A fitted model's guesses

Within ML-r²SCAN, Ti5AlGa2 [I4/mcm] (remark: without LO-TO splitting) is found to have a highest phonon wavenumber at q = 0 (without LO–TO splitting) of 373 cm-1.
Within ML-HSE, Rb$_{3}$NaTl$_{2}$F$_{6}$ (rubidium sodium thallium fluoride) [#42] is found to have an estimated bandgap energy of 4.65 eV.
Within ML-r²SCAN, a-SiO$_{2}$/(Dy,Ge)O$_{x}$/a-HfO$_{2}$ (Dy:Ge = 50:50 in the interlayer) (remark: a learned potential made the glass; this method failed a lab check; the HfO2 is largely crystalline) is found to have a ΔV$_{th}$ of -0.199 V.
the Y-Ni-In compound YNi$_{4}$In$_{8}$ [#139] was studied in ML-r²SCAN, where its Drude plasma frequency equals 4.16 eV.
Within ML-r2SCAN+rVV10, Y$_{5}$Zr$_{2}$BBr$_{12}$ [#2] is found to have an estimated bandgap energy of 0.38 eV.
Within ML-GGA-PBEsol, the V-Ni-Pt compound VNiPt$_{2}$ [#139] is found to have a ρ(300 K) of 16.6 μΩ-cm.
FeHfZrS5 [Pc] was studied in ML-r²SCAN, where its ρ(300 K) equals 114 μΩ-cm.
A rubidium-site vacancy (VRb) in RbTaB$_{2}$O$_{6}$ [#31] was studied in ML-HSE (remark: further charges may be stable), where its (0/−) acceptor level above the valence band equals 0.72 eV.
La$_{4}$Sn$_{5}$Si$_{2}$ (lanthanum tin silicide) [#10] was studied in ML-r²SCAN, where its E$_{form}$ equals -0.72 eV per atom.
Hf$_{4}$C (hafnium carbide) [#166] was studied in ML-r²SCAN, where its Drude plasma frequency equals 3.29 eV.
Within ML-r²SCAN, the WN–Ge (110) interface is found to have an interface energy of -0.76 J m⁻².
the In (101)/SrO (001) interface was studied in ML-r2SCAN+rVV10 with HSE06 band edges, where its electron Schottky barrier equals 1.78 eV.
monolayer ZrS2 on Au(111) was studied in ML-r2SCAN+rVV10 with HSE06 band edges (remark: this method failed a lab check), where its electron Schottky barrier equals 0.33 eV.
TaW$_{2}$C$_{2}$N [#38] was studied in ML-r²SCAN, where its ρ(300 K) equals 21.6 μΩ-cm.
a-As$_{39}$Ga$_{17}$Se$_{44}$ was studied in ML-r2SCAN+D3 (remark: a learned potential made the glass), where its form. energy equals -0.20 eV per atom.
the (11$\bar{2}$0) TiSn(AlO$_{3}$)$_{2}$ surface [#148] was studied in ML-r²SCAN, where its ionization energy equals 6.17 eV.